Values estimated by a neural network for materials that may not exist (not calculations).

When H in an interstitial position (H_i) in indium antimonate (InSbO4) (No. 14) is calculated with ML-r2SCAN with HSE06 band edges (remark: further charges may be stable), the (1+/0) level relative to the valence band maximum is 2.70 eV. We ran ML-HSE06 on La incorporated on the Ba sublattice (La_Ba) in barium oxide (BaO) (No. 225) (remark: further charges may be stable) and found that its (1+/0) level relative to the valence band maximum is 3.36 eV. When Cl incorporated on the O sublattice (Cl_O) in In2O5Sr2 (No. 12) is calculated with ML-r2SCAN with HSE06 band edges (remark: further charges may be stable), the (1+/0) level relative to the valence band maximum is 3.02 eV. We ran ML-HSE06 on a Ra vacancy defect (v_Ra) in O6PbRaSi2 (No. 63) (remark: further charges may be stable) and found that its (1+/0) level relative to the valence band maximum is 0.34 eV. When H incorporated on the Se sublattice (H_Se) in CdCu2Se2SiTe2 (No. 42) is calculated with ML-r2SCAN+rVV10 with HSE06 band edges (remark: further charges may be stable), the (1+/0) level relative to the valence band maximum is 0.38 eV. We ran ML-DD-RSH-CAM on a B vacancy defect (v_B) in B2F2O7P2 (No. 142) (remark: further charges may be stable) and found that its (1+/0) level relative to the valence band maximum is 3.41 eV. We ran ML-DD-RSH-CAM on Zr incorporated on the Tb sublattice (Zr_Tb) in MgS4Tb2 (No. 227) (remark: further charges may be stable; 4f levels left out) and found that its (1+/0) level relative to the valence band maximum is 2.73 eV. When Ti on Al's site in AgAlO2 (R-3m) is calculated with ML-HSE06 (remark: further charges may be stable), the (1+/0) level relative to the valence band maximum is 2.17 eV. When F incorporated on the O sublattice (F_O) in yttrium oxytelluride (Y2O2Te) (No. 139) is calculated with ML-HSE06 (remark: further charges may be stable), the (1+/0) level relative to the valence band maximum is 1.56 eV. We ran ML-r2SCAN with HSE06 band edges on vanadium incorporated on the Y sublattice in Hf3O12Y4 (No. 2) (remark: further charges may be stable) and found that its (1+/0) level relative to the valence band maximum is 2.87 eV. We ran ML-DD-RSH-CAM on P incorporated on the Si sublattice (P_Si) in thortveitite-type indium disilicate (remark: further charges may be stable) and found that its (1+/0) level relative to the valence band maximum is 6.51 eV. We ran ML-r2SCAN with HSE06 band edges on the O self-interstitial (O_i) in BeCa2O3 (No. 63) (remark: further charges may be stable) and found that its (1+/0) level relative to the valence band maximum is 0.53 eV.